Calculated results with some random noise added

## rhombohedral LaAlO<sub>3</sub>, substitutional Mg impurity at the Al site next to a La vacancy
approximate HSE06 results
remark: the host may rearrange around Mg_Al–v_La(0)
complex binding energy (positive if bound) for neutral defects: 1.22 eV

## baddeleyite-type HfO<sub>2</sub>, substitutional Ba impurity at the Hf site next to a substitutional F impurity at the O site
approximate HSE06 results
complex binding energy (positive if bound) for Ba<sub>Hf</sub><sup>2-</sup> + F<sub>O</sub><sup>+</sup> -> (Ba<sub>Hf</sub>–F<sub>O</sub>)<sup>-</sup>: 0.94 eV